Predictions of a model fitted to DFT for real and hypothetical materials (not first-principles results):

Gd₂Eu₃Br₅O₅ (space group P4/nmm) was studied in ML-r2SCAN+rVV10, where its imaginary part of the interband dielectric function at 3 eV equals 0.422.

LiNH₃Cl (space group Cmc2₁) was studied in ML-r2SCAN+rVV10 and r2SCAN, where its stabilisation energy of the hole polaron equals 269 meV.

Within ML-r2SCAN and HSE06, Sr2MnSe2F2 (space group P-4m2) is found to have a birefringence Δn of 0.215.

Cd5SeTe4 (space group R3m) (at 300 K) was studied in ML-r2SCAN+rVV10, where its median lifetime of the phonons responsible for heat conduction equals 58 ps.

IrNd₃O₇ (space group Pm) was studied in ML-r2SCAN shifted to the HSE06 gap, where its photon energy at which the direct absorption coefficient reaches 1 μm⁻¹ equals 1.60 eV.

GaMoZrCa (space group F-43m) was studied in ML-r²SCAN, where its lowest plasmon energy equals 14.3 eV.

Within ML-r²SCAN, AuAl₂Pd₉ (space group P4/mmm) is found to have an elastic stiffness constant C66 of 77.0 GPa.

Ni2Mn (space group P-3m1) was studied in ML-r²SCAN, where its DOS spin polarization at E_F equals -51 %.

Within ML-HSE06, ScAuBa₂O₆ (space group R-3m) is found to have a predicted band gap in the presence of spin-orbit coupling of 3.47 eV.

Within ML-r2SCAN shifted to the HSE06 gap, CsLaSiO4 (space group P21/c) is found to have a photon energy at which the direct absorption coefficient reaches 1 μm⁻¹ of 6.49 eV.

Li₅SN (space group I4₁md) was studied in ML-r²SCAN, where its maximum g_33 over all directions equals 55 mV m/N.

Within ML-r²SCAN, CuIr₃La₂Sb₄ (space group P-4m2) is found to have a crystal density of 10.7 g/cm3.